Estimates for ideal, clean interfaces

Q: What does surrogate r²SCAN+rVV10 give for Y (0001)/TaN (110) (rock salt structure) (remark: this method has passed no lab check, and failed one on pairs that react)?
A: The work of separation is 3.92 J m-2.

Q: What does surrogate r²SCAN+rVV10 give for orthorhombic PtSi (100) deposited on orthorhombic Fe3Al2Si4 (001)?
A: The work of separation is 3.86 J m-2.

Q: What does surrogate r²SCAN+rVV10 give for Zr (0001)/SrO-terminated SrTiO3 (001) (cubic perovskite type) (remark: this method failed a lab check: a work of adhesion's change between two substrates)?
A: The work of separation is 1.69 J m-2.

Task: estimate the surrogate r²SCAN+rVV10 result for TaN (11-20) (P-62m) deposited on cubic CoSi (100).
Answer: work of separation 2.08 J m-2

Q: What does surrogate r²SCAN+rVV10 give for Fm-3m Li3Sb(110) on Pnma Ca3AsN(100)?
A: The work of separation is 1 J m-2.

Q: What does surrogate r²SCAN+rVV10 give for cubic ZrMo2 (111) deposited on PbFCl-type BaHBr (001) (remark: this method failed a lab check: work of separation)?
A: The work of separation is 0.84 J m-2.

Task: estimate the surrogate r²SCAN+rVV10 result for tetragonal Mn3Ga (001) deposited on cubic V3Sb (100).
Answer: work of separation 3.64 J m-2

Task: estimate the surrogate r²SCAN+rVV10 result for orthorhombic CoB (110) deposited on tetragonal TiSb2 (110).
Answer: work of separation 2.84 J m-2

Task: estimate the surrogate r²SCAN+rVV10 result for R-3m Bi(0001) on Fm-3m RbF(100) (remark: this method failed a lab check: work of separation).
Answer: work of separation 0.19 J m-2

Task: estimate the surrogate r²SCAN+rVV10 result for bcc Nb (111) deposited on tetragonal CdSiAs2 (110) (remark: this method failed a lab check: work of separation).
Answer: work of separation 3.15 J m-2

Q: What does surrogate r²SCAN+rVV10 give for tetragonal TeO2 (110) deposited on rhombohedral CdCl2 (0001)?
A: The work of separation is 0.2 J m-2.

Task: estimate the surrogate r²SCAN+rVV10 result for hcp Lu (0001) deposited on hexagonal Tc (10-10).
Answer: work of separation 4.12 J m-2

Task: estimate the surrogate r²SCAN+rVV10 result for P63/mmc Er(10-10) on P6/mmm NbAu2(10-10).
Answer: work of separation 3.81 J m-2

Task: estimate the surrogate r²SCAN+rVV10 result for hexagonal Nb3Se4 (10-10) deposited on orthorhombic FeAl6 (100).
Answer: work of separation 1.47 J m-2

Task: estimate the surrogate r²SCAN+rVV10 result for orthorhombic CrB (111) deposited on tetragonal LaOCl (001) (remark: this method failed a lab check: work of separation).
Answer: work of separation 0.47 J m-2

Q: What does surrogate r²SCAN+rVV10 give for R-3m RbDyS2(0001) on Immm K2PtS2(011)?
A: The work of separation is 0.48 J m-2.

Q: What does surrogate r²SCAN+rVV10 give for tetragonal BaTe3 (101) deposited on orthorhombic BaCl2 (001)?
A: The work of separation is 0.51 J m-2.

Task: estimate the surrogate r²SCAN+rVV10 result for Pu2C3-type Y2C3 (100) deposited on fcc Ag (100).
Answer: work of separation 1.59 J m-2

Q: What does surrogate r²SCAN+rVV10 give for Rh(001) on NaF(110) (rock salt structure) (remark: this method failed a lab check: a work of adhesion's change between two substrates)?
A: The work of separation is 0.74 J m-2.

Q: What does surrogate r²SCAN+rVV10 give for P63/mmc Pt2B(0001) on Pnnm CuSe2(010)?
A: The work of separation is 1.68 J m-2.

Task: estimate the surrogate r²SCAN+rVV10 result for NaCl-type ThGe (100) deposited on cubic ScS (100).
Answer: work of separation 1.04 J m-2

Q: What does surrogate r²SCAN+rVV10 give for I4/mmm In(101) on Fm-3m ScB12(111)?
A: The work of separation is 2.07 J m-2.

Task: estimate the surrogate r²SCAN+rVV10 result for orthorhombic ScSi (001) deposited on L12 ThRh3 (100).
Answer: work of separation 4.93 J m-2

Q: What does surrogate r²SCAN+rVV10 give for I4/mmm ZrH2(101) on Fm-3m LaSe(100)?
A: The work of separation is 1.1 J m-2.